crystal; space group; system; theory; result
cubic Ca7MnIn2N5; P2_13, no. 198; -; ML-r²SCAN; bulk modulus (K) 61 GPa
Ni2Ga7; P-31m; -; ML-r²SCAN; v_F,rms 8.5 ×10⁵ m/s
K2GaTlO3; P21/c; -; ML-r2SCAN+SOC; valence-band spin-splitting coefficient α 0.0000 eV Å
orthorhombic CsNa2TeCl; Cmcm, no. 63; -; ML-r2SCAN+rVV10; average volume per atom 33.9 Å³ per atom
CaSnAu5; I-4m2; -; ML-r²SCAN; intensity reflection coefficient at 450 nm 57.4 %
rhombohedral LaAg9Ge7Ir2Pt; R-3, no. 148; -; ML-r²SCAN; imaginary part of the interband dielectric function at 0.5 eV 63
orthorhombic Sc2Ga4Al3; Cmce, no. 64; -; ML-r²SCAN; imaginary part of the interband dielectric function at 2 eV 31.5
film of BaSrTi2O6 (100) (I4mm) [perovskite (110)] on GaGeTe (0001) (R-3m); -; -; ML-r2SCAN+rVV10; interface dipole potential step ΔV 0.11 eV
monoclinic NaCoF4; P2_1/c, no. 14; -; ML-r2SCAN+U; maximum phonon wavenumber 650 1/cm
tetragonal LiGe2B; P4_2/nmc, no. 137; calculated at 300 K; ML-r²SCAN; κ_lat (c axis) 9.2 W/mK
trigonal BSnTaO6; P-31c, no. 163; -; ML-r²SCAN; ∂E_g/∂p 30 meV/GPa
tetragonal GdSnPt2Br8; I4/mmm, no. 139; -; ML-r2SCAN+rVV10; energy distance from the lowest conduction band to the next 0.55 eV